compound  symmetry  theory  remark  result
tetragonal PaSi₂C  I4₁/amd  ML-r2SCAN meta-GGA  -  formation energy from the elements -0.36 eV/atom
C16H14O4S2  P-1  ML-r2SCAN+D4  -  formation energy from the elements -0.19 eV/atom
Cr₃Si/Ga₂AsP(110) interface  -  ML-r2SCAN meta-GGA  -  areal energy density of the interface 2.00 J/m^2
interface of SrTiO₃ with Ba₀.₅Sr₀.₅Zr₀.₂₅Ti₀.₇₅O₃ (substrate: PrScO₃(001))  -  an ML model of a dielectric-dependent hybrid with spin–orbit coupling  this method failed a lab check  barrier height for electrons going from SrTiO₃ to Ba₀.₅Sr₀.₅Zr₀.₂₅Ti₀.₇₅O₃ -0.09 eV